Estimates, from a fitted model

Columns: ML-estimated cell parameter c [angstroms]; ML-estimated thermal conductivity [W/m·K]; ML-estimated Debye θ [kelvin]; ML-estimated bulk modulus K [GPa]
BaP2Bi2O9 (I4/mmm) is 17.8, 1.44, 330, 68
Li2Zn3GeAs4 (I4/mmm) is 11.4, 3.18, 310, 53
Ba₄In₂O₂S₅ (P4/mbm, No. 127) is 11.4, 0.97, 230, 50
Co4Ni2Sr (P4/ncc) is 6.6, 18.8, 330, 107
Sb0.9As0.1 (R-3m) is 15.5, 9.4, 210, 41.6
SrAl₀.₅Pt₀.₅Ga₃ (I4mm, No. 107) is 13.4, 28.0, 290, 71
Sr₂ZnO₂Cu₂Mo₂ (I4/mmm, No. 139) is 15.0, 6.3, 290, 96
ErGaHgS₄ (P3m1, No. 156) is 8.2, 1.13, 220, 60
TbAu3Ga7 (R-3c) is 16.0, 18.0, 240, 96
ErIrIn (P6̄2m, No. 189) is 4.10, 13.1, 210, 120
SrHoFeCuO5 (P4mm) is 7.7, 4.23, 410, 118
KSrP (P4/nmm, No. 129) is 7.8, 1.81, 250, 29.4
Ga₀.₁Al₀.₉InAs₂ (I4̄2d, No. 122) is 11.4, 5.6, 300, 67
BaGaCu (P6₃/mmc, No. 194) is 9.5, 11.1, 190, 42.5
Sn₀.₁₅Tl₀.₈₅ (P6₃/mmc, No. 194) is 8.0, 27.0, 81, 33.4
CePb₂Ir₂ (P4/nmm, No. 129) is 9.9, 9.5, 170, 108
SrAg₂SiO₄ (P6₃cm, No. 185) is 7.5, 1.36, 290, 95
Rh3Cu2S2 (R-3m) is 9.3, 3.65, 290, 144
Ho2NbGa3 (P-62c) is 6.3, 9.7, 320, 96
KYbFeF₆ (P321, No. 150) is 7.1, 1.98, 300, 48.0
Ti₂.₇₅Zr₀.₂₅SiC₂ (P6₃/mmc, No. 194) is 19.0, 31.8, 760, 180
Ge₀.₈₅Si₀.₁₅Se₂ (P3̄m1, No. 164) is 9.7, 1.59, 190, 21.7
F₆InNaNi (P4₂/mnm, No. 136) is 8.3, 3.09, 370, 64
PrAgMgAs₂ (P3̄m1, No. 164) is 6.4, 1.79, 270, 61
BaCuS₂ (I4̄2d, No. 122) is 9.8, 1.18, 270, 53
GdZn₄InO₇ (P6₃/mmc, No. 194) is 22.9, 7.6, 400, 143
Gd₀.₈₆Y₀.₁₄PtMg (P6̄2m, No. 189) is 5.0, 12.6, 210, 83
CsBaCO₃F (P6̄m2, No. 187) is 5.1, 1.08, 240, 42.2
NdCrSi3 (P63/mmc) is 6.0, 5.1, 380, 103
Ga₃Ni₀.₇₅Pd₀.₂₅ (P4₂/mnm, No. 136) is 8.1, 27.1, 330, 105
Ce₇Ni₂.₇Ge₅.₃In₆ (P6/m, No. 175) is 5.3, 1.33, 230, 68
ZnCoPd3O6 (R-3c) is 11.6, 5.2, 360, 197